1. amorphous hafnium zirconium yttrium silicon oxide (Zr/(Hf+Zr+Y+Si) = 0.32, Y/(Hf+Zr+Y+Si) = 0.19, Si/(Hf+Zr+Y+Si) = 0.13): ML-r2SCAN+rVV10 (remark: a learned potential made the glass) Young's modulus 128 GPa
2. As8 Sb7 Sc1 Se16 Y32 (P2/m, #10): ML-r2SCAN+rVV10 predicted bandgap 0.00 eV
3. (Y,Ti)O$_x$-inserted amorphous SiO$_2$/HfO$_2$ (inserted cations: 75% Y, 25% Ti): ML-r2SCAN (remark: a learned potential made the glass; this method failed a lab check; the HfO2 is largely crystalline) V$_t$ shift -0.276 V
4. Ge2 La2 Rh1 (C2/m, #12), neutral germanium-site vacancy (VGe), Ge-rich limit: ML-r2SCAN defect formation enthalpy ΔH$_f$ 2.29 eV
5. Ni2CoNbO6 (R3): ML-r2SCAN+U (remark: without LO-TO splitting) highest Γ-point phonon frequency 760 cm⁻¹
6. Al1 As1 Cd1 Se1 (R3m, #160), arsenic-on-cadmium antisite defect (AsCd): ML-r2SCAN with HSE06 band edges (remark: further charges may be stable) (0/-1) thermodynamic transition level above the valence band edge 1.63 eV
7. O5 Te1 Th1 (C2/c, #15), at T = 300 K: ML-r2SCAN κ$_{lat}$ without phonon-isotope scattering 8.6 W/(m K)
8. HfB$_2$ (hafnium diboride) (P6/mmm, #191), (11$\bar{2}$1) surface plane: an ML model of the study of adsorption in HSE06 (starting from r2SCAN's structures) HSE06-calculated oxygen adsorption energy ΔE_O -2.25 eV